Estimated by a model fitted to DFT

According to ML-HSE06 hybrid DFT, the Ag–F complex (Ag_Hf–F_O) in ferroelectric orthorhombic HfO₂ has a binding energy (positive if they attract) (Ag_Hf(-1) + F_O(+1) → Ag_Hf–F_O(0)) of 0.82 eV.